Estimates for ideal, clean interfaces

Formula & Method & Ideal work of separation [J m⁻²] \\
\hline
K2PtS2 (011)/Bi2Se3 (0001) & surrogate r²SCAN+rVV10 & 0.34 \\